Estimates, from a fitted model

For each compound: ML-estimated forbidden gap [electron volts]; ML-estimated total thermal conductivity [W/(m K)]; ML-estimated melting temperature T_m [K]; ML-estimated bulk modulus B [gigapascals]
AuLiSe2O8 is 2.63 2.60 660 26.4
La3CuSnS7 is 2.31 0.95 1500 59
Cs2KFeCl6 is 2.22 0.98 820 18.8
CsCaI3 (I4/mmm) is 5.20 0.60 940 13.2
SeTe0.25O0.75 is 2.26 1.35 640 23.7
Mg2SbN3 is 2.76 17.0 1600 116
NaCr0.75Ga0.25Te2 is 0.55 0.84 1000 31.4
Al12NaBa3RbS22 is 3.82 1.04 1400 31.1
Te0.97Se0.03O is 2.19 2.22 860 36.4
Tl2Sc2Rb2Se2S5 is 1.76 0.79 1100 29.4
GaP0.15Sb0.85 is 0.79 7.5 1000 62
Tl2Te0.6S2.4 is 1.40 0.474 680 23.1
In0.08Ga0.92Sb is 0.64 11.2 910 55
Ti0.97Cr0.03O2 (P21/c) is 3.11 6.2 2000 213
CsRb0.25Ag0.75Cl2 is 4.10 0.311 680 19.0
AlSb4Se8 is 1.06 0.63 870 31.8
Mn0.11Fe2.565Ni0.3O4 is 1.87 7.2 1700 190
Pb0.9Sr0.1S is 0.91 0.95 1300 51
Ti2ZnBa2Se6O is 1.10 0.64 1200 43.0
monoclinic Zr6H2Se0.78O12.22 (C2/m) is 3.71 2.54 1900 156
SiBaGa2O6 is 5.17 2.67 1800 109
InSiNaSe4 is 2.69 1.04 980 23.4
KBiS1.6O0.4 is 1.40 0.69 1000 31.4
ZnDy2SrO5 is 4.68 2.07 2100 135